A fitted model's guesses for materials that may not exist

With ML-DFT-r2SCAN, we obtain for a Ni2Ga3/4H-SiC(000-1) stack an interfacial energy of 1.87 J m-2.
Calculations on a NbGe2/GaAs(110) stack with ML-DFT-r2SCAN yield an interfacial energy of 1.12 J m-2.
Calculations on an InBi/Si(111) stack, with segregated Li with ML-DFT-r2SCAN yield an interfacial energy of 0.39 J m-2.
Calculations on Re2P on Ge(111) with ML-DFT-r2SCAN yield an interfacial energy of 1.37 J m-2.
Calculations on a Pd/GaAs(110) stack with ML-DFT-r2SCAN yield an interfacial energy of -1.49 J m-2.
With ML-DFT-r2SCAN, we obtain for a Re/CdS(10-10) stack an interfacial energy of 1.29 J m-2.
With ML-DFT-r2SCAN, we obtain for a ZrRuSi/ZnO(10-10) stack an interfacial energy of -0.93 J m-2.
With ML-DFT-r2SCAN, we obtain for a Ni3Si/3C-SiC(110) stack an interfacial energy of 2.10 J m-2.
Calculations on a RhO2/3C-SiC(100) stack with ML-DFT-r2SCAN yield an interfacial energy of -4.34 J m-2.
Calculations on HfB2 on AlN(000-1) with ML-DFT-r2SCAN yield an interfacial energy of 2.24 J m-2.
Calculations on FeNi on Ge(001) with ML-DFT-r2SCAN yield an interfacial energy of 1.76 J m-2.
With ML-DFT-r2SCAN, we obtain for HfGa3 on InGaP2(001) an interfacial energy of 0.62 J m-2.
With ML-DFT-r2SCAN, we obtain for a Re2P/InAs(110) stack an interfacial energy of 1.47 J m-2.
Calculations on a ZrBi/AlGaN2(0001) stack with ML-DFT-r2SCAN yield an interfacial energy of 0.61 J m-2.
Calculations on an AuPb2/GaAs(100) stack with ML-DFT-r2SCAN yield an interfacial energy of 0.67 J m-2.
With ML-DFT-r2SCAN, we obtain for a NbRh/SiGe(100) stack an interfacial energy of -0.10 J m-2.